amorphous Ag44Se14S42 (at.%) was studied in ML-r²SCAN+rVV10 (remark: a learned potential made the glass), where its ΔE_form equals 0.01 eV atom⁻¹. Within ML-r²SCAN+rVV10, amorphous (Nb2O5)0.587(PbO)0.281(Al2O3)0.066(SiO2)0.066 (remark: a learned potential made the glass) is found to have a ΔE_form of -2.72 eV atom⁻¹. Within ML-DFT (r2SCAN), amorphous Ni35Nb25Fe21Ta19 (at.%) (remark: a learned potential made the glass) is found to have a ΔE_form of 0.02 eV atom⁻¹. amorphous (Nb2O5)0.57(Al2O3)0.38(Ta2O5)0.05 was studied in ML-r²SCAN+rVV10 (remark: a learned potential made the glass), where its ΔE_form equals -2.97 eV atom⁻¹. Within ML-DFT (r2SCAN), amorphous Co78Y17Au5 (at.%) (remark: a learned potential made the glass) is found to have a ΔE_form of 0.01 eV atom⁻¹. amorphous Fe32Co26Ti10B32 (at.%) was studied in ML-DFT (r2SCAN) (remark: a learned potential made the glass), where its ΔE_form equals -0.13 eV atom⁻¹. amorphous Mo50Y18Nb16Zr16 (at.%) was studied in ML-DFT (r2SCAN) (remark: a learned potential made the glass), where its ΔE_form equals 0.26 eV atom⁻¹. amorphous (In2O3)0.347(Ga2O3)0.266(GeO2)0.242(SnO2)0.145 was studied in ML-r²SCAN+rVV10 (remark: a learned potential made the glass), where its ΔE_form equals -1.84 eV atom⁻¹. Within ML-r²SCAN+rVV10, amorphous Si87W13 oxide (remark: a learned potential made the glass) is found to have a ΔE_form of -2.84 eV atom⁻¹. Within ML-DFT (r2SCAN), amorphous Co70Nb19B11 (at.%) (remark: a learned potential made the glass) is found to have a ΔE_form of 0.03 eV atom⁻¹. amorphous (TeO2)0.521(MgO)0.438(Al2O3)0.042 was studied in ML-r²SCAN+rVV10 (remark: a learned potential made the glass), where its ΔE_form equals -1.93 eV atom⁻¹. glassy Y₀.₅₃Si₀.₂₃B₀.₁₄Al₀.₁O₁.₆₂ was studied in ML-r²SCAN+rVV10 (remark: a learned potential made the glass), where its ΔE_form equals -3.45 eV atom⁻¹. amorphous (HfO2)0.718(Ta2O5)0.167(Nb2O5)0.115 was studied in ML-r²SCAN+rVV10 (remark: a learned potential made the glass), where its ΔE_form equals -3.37 eV atom⁻¹. Within ML-r²SCAN+rVV10, amorphous (SnO2)0.667(Ga2O3)0.333 (remark: a learned potential made the glass) is found to have a ΔE_form of -1.85 eV atom⁻¹. amorphous Mo47Zr27Ge26 oxide was studied in ML-r²SCAN+rVV10 (remark: a learned potential made the glass), where its ΔE_form equals -2.49 eV atom⁻¹. amorphous Sn58Ge13Te29 (at.%) was studied in ML-r²SCAN+rVV10 (remark: a learned potential made the glass), where its ΔE_form equals 0.04 eV atom⁻¹. Within ML-r²SCAN+rVV10, amorphous Si40Zn33As17Sn10 oxide (remark: a learned potential made the glass) is found to have a ΔE_form of -2.21 eV atom⁻¹. Within ML-r²SCAN+rVV10, amorphous (In2O3)0.448(MgO)0.507(Al2O3)0.045 (remark: a learned potential made the glass) is found to have a ΔE_form of -2.17 eV atom⁻¹. amorphous SnO1.02N0.65 was studied in ML-r²SCAN+rVV10 (remark: a learned potential made the glass), where its ΔE_form equals -1.02 eV atom⁻¹. Within ML-r²SCAN+rVV10, amorphous B20C73N7 (at.%, ρ = 2.769 g/cm³) (remark: a learned potential made the glass) is found to have a ΔE_form of 0.40 eV atom⁻¹. amorphous ZnO–WO3–Ga2O3 (85.4 mol% ZnO, 10.4 mol% WO3, 4.2 mol% Ga2O3) was studied in ML-r²SCAN+rVV10 (remark: a learned potential made the glass), where its ΔE_form equals -1.72 eV atom⁻¹. Within ML-r²SCAN+rVV10, amorphous (In2O3)0.418(GeO2)0.496(SnO2)0.085 (remark: a learned potential made the glass) is found to have a ΔE_form of -1.77 eV atom⁻¹. Within ML-r²SCAN+rVV10, amorphous (SiO2)0.63(P2O5)0.212(B2O3)0.158 (remark: a learned potential made the glass) is found to have a ΔE_form of -2.64 eV atom⁻¹. amorphous Si88Ca12 oxynitride with 65% N was studied in ML-r²SCAN+rVV10 (remark: a learned potential made the glass), where its ΔE_form equals -1.73 eV atom⁻¹. Within ML-r²SCAN+rVV10, amorphous (Al2O3)0.48(B2O3)0.46(P2O5)0.06 (remark: a learned potential made the glass) is found to have a ΔE_form of -2.83 eV atom⁻¹. amorphous Sn6Ge10Se84 (at.%) was studied in ML-r²SCAN+rVV10 (remark: a learned potential made the glass), where its ΔE_form equals -0.07 eV atom⁻¹. Within ML-DFT (r2SCAN), amorphous Ni59Ta27Ba14 (at.%) (remark: a learned potential made the glass) is found to have a ΔE_form of -0.02 eV atom⁻¹. Within ML-r²SCAN+rVV10, amorphous Si0.64Al0.2B0.16O0.73N0.73 (remark: a learned potential made the glass) is found to have a ΔE_form of -1.92 eV atom⁻¹. amorphous HfO2–ZrO2–Ta2O5–La2O3 (80.9 mol% HfO2, 12.8 mol% ZrO2, 4.3 mol% Ta2O5, 2.1 mol% La2O3) was studied in ML-r²SCAN+rVV10 (remark: a learned potential made the glass), where its ΔE_form equals -3.68 eV atom⁻¹. Within ML-r²SCAN+rVV10, amorphous Zr0.9Ba0.1O1.5N0.27 (remark: a learned potential made the glass) is found to have a ΔE_form of -3.31 eV atom⁻¹. amorphous HfO2–Nb2O5 (89.5 mol% HfO2, 10.5 mol% Nb2O5) was studied in ML-r²SCAN+rVV10 (remark: a learned potential made the glass), where its ΔE_form equals -3.55 eV atom⁻¹. amorphous B45C55 (at.%, ρ = 2.583 g/cm³) was studied in ML-r²SCAN+rVV10 (remark: a learned potential made the glass), where its ΔE_form equals 0.42 eV atom⁻¹.